These calculated values have been blurred a little, so none is exact

approximate HSE06 predicts that a nearest-neighbor pair of Y at a Hf site and Al on the Hf site in monoclinic HfO2 (remark: the host may rearrange around Al_Hf–Y_Hf(0)) has a binding energy (positive if they attract) (between neutral defects) of 1.8 eV. approximate HSE06 gives the 1NN complex of Si at a site normally held by C with a vacancy on the C sublattice in 4H-SiC (remark: Si_C–v_C can rearrange into a lower defect) a stabilization energy of the pair in Si_C(0) + v_C(+2) → Si_C–v_C(+2) of 0.72 eV. approximate HSE06 gives the Si_Al-Ti_Al pair in α-Al2O3 (remark: some electrons of Si_Al(-3) may be the host's own) a binding energy with the Fermi level at the conduction band's bottom of -0.17 eV. approximate HSE06 predicts that a complex of B substituting for Ga and Te substituting for As in zinc-blende GaAs has an energy gain upon B_Ga(0) + Te_As(+1) → B_Ga–Te_As(+1) of 0.29 eV. approximate HSE06 predicts that the first-neighbour pair formed by C on the O sublattice and Fe substituting for Ga in β-Ga2O3 in C2/m has an association energy for C_O(-1) + Fe_Ga(-1) → C_O–Fe_Ga(-2) of -0.23 eV. approximate HSE06 predicts that Si on Ge's site next to Si on Ge's site in quartz-type GeO2 has a binding energy (positive if they attract) (between neutral defects) of -0.34 eV. approximate HSE06 gives the Mg_Hf-Mg_Hf complex in HfZrO4 in Pc (an ordered alloy) (remark: Mg_Hf–Mg_Hf(-4) can rearrange into a lower defect; Mg_Hf–Mg_Hf(-4) may not be converged) a binding energy when E_F lies at mid-gap of 0.07 eV. approximate HSE06 gives the O_P-V_Ga complex in 3C-GaP (remark: v_Ga can rearrange into a lower defect) an equilibrium binding energy at the valence band's top of 1.51 eV. approximate HSE06 predicts that P substituting for Se paired with a Re_W substitution in 2H-WSe2 in P63/mmc (remark: the donor level of Re_W is probably too deep) has a binding energy (positive if they attract) (Fermi level at the conduction band's bottom) of 0.12 eV. approximate HSE06 predicts that substitutional tin on the silicon sublattice beside arsenic on the silicon site in Si-I has a complex binding energy for total charge +1 of -0.32 eV. approximate HSE06 gives the Ge_C-Sn_C pair in diamond (remark: Ge_C–Sn_C(0) may not be converged) a binding energy (positive if they attract) (between neutral defects) of -3.45 eV. approximate HSE06 gives a nearest-neighbor pair of O at a N site and C replacing a N atom in wurtzite AlN (remark: C_N(+5) may not be converged) a binding energy for E_F pinned at the valence band's top of -1.16 eV.